Approximate values: calculated results with some random noise added.

Note that the approximate HSE06 hybrid DFT association energy (neutral pair from neutral constituents, positive means attraction) for Ti on Hf's site next to a vacancy of O in HfSiO4 (I41/amd) is 0.64 eV.
The predicted ΔE_v (first layer relative to the second layer) for the LaScO3/BaTixGe1−xO3 (x = 0.25) heterojunction, coherently strained to (001)-oriented BaTi0.25Ge0.75O3, using approximate dielectric-dependent hybrid + SOC, is about 0.08 eV.
Checked the approximate r²SCAN+rVV10 with HSE06 band edges ΔE_c (film relative to the substrate) for orthorhombic Ag2SO4 (011) with a tetragonal InGaP2 (100) [zincblende (110)] overlayer and got about 0.2 eV.
The dopant segregation energy (interface minus Si bulk) for an interstitial hydrogen impurity at the film-substrate interface of Si0.5Ge0.5 on Si(111) (0.65×10¹⁴ per cm²) (remark: the alloy is an ordered stand-in), according to approximate r2SCAN meta-GGA, is -0.1 eV.
We report the approximate HSE06 hybrid DFT association energy (neutral pair from neutral constituents, positive means attraction) for the hydrogen-vacancy pair (H_i–v_Cd) in cadmium telluride (CdTe) as 2.2 eV.
[approximate HSE06 hybrid DFT] The association energy (neutral pair from neutral constituents, positive means attraction) for Sb on Ge's site next to Si on Ge's site in diamond-cubic Ge (Fd-3m) is -0.06 eV.
Approximate r2SCAN meta-GGA puts the dopant segregation energy (interface minus Ge bulk) for Bi substituting for Ge or Si at the interface of Ge grown on Si0.25Ge0.75(001) (1.59×10¹⁴ per cm²) (remark: the alloy is an ordered stand-in) at about 0.02 eV.
[approximate HSE06 hybrid DFT] The metastable (3-/4-) thermodynamic transition level below the conduction band edge for the strontium-germanium pair (Sr_Zr–Ge_Zr) in monoclinic zirconium dioxide (P2_1/c, No. 14) is about 1.31 eV.
For a scandium substitutional on hafnium (Sc_Hf) in ordered Hf0.5Zr0.5O2 (Pc, No. 7, an ordered alloy), the (0/-) thermodynamic transition level above the valence band edge expected from approximate r2SCAN meta-GGA is 0.4 eV.
For reference, the approximate HSE06 hybrid DFT (+/0) thermodynamic transition level below the conduction band edge for N on Si's site next to a vacancy of Si in diamond cubic Si (Fd-3m) is about 0.66 eV.
Within approximate r2SCAN meta-GGA, the migration energy in the (0 0 1) plane for As_i migration in tungsten disulfide (WS2) (P6_3/mmc, No. 194, bulk 2H, charge state +1, unpaired electrons: 2) (remark: r2SCAN's barrier changed by -0.22 eV from the smaller supercell to the larger, so it may not be converged in the cell's size) comes to 0.48 eV.
The approximate r2SCAN meta-GGA data give the formation energy of a vacancy for migration of the Ni_Ru–v_Ru pair in ruthenium (Ru) as 2.55 eV.
We consider a (10-11) GB in Ru with O inserted in interstice 3, for which the approximate r²SCAN (Ansatz, on a learned potential's structure, mesh ang: 32) energy of segregation per defect is about -0.49 eV.
